Estimated by a model fitted to DFT

| Compound | Method | Remark | Work of separation [J/m²] |
|---|---|---|---|
| interface between TiAl(101) and orthorhombic perovskite-type LaScO3(100) | ML-estimated r²SCAN+rVV10 | this method failed a lab check: a work of adhesion's change between two substrates | 1.8 |
| TiO2(100) [P42/mnm] deposited on BaS(100) [Fm-3m] | ML-estimated r²SCAN+rVV10 | - | 0.6 |
| NaH(100) [Fm-3m] deposited on LiCl(100) [Fm-3m] | ML-estimated r²SCAN+rVV10 | - | 0.3 |
| ZnAl2O4(110) [Fd-3m] deposited on InSb(110) [F-43m] | ML-estimated r²SCAN+rVV10 | - | 0.6 |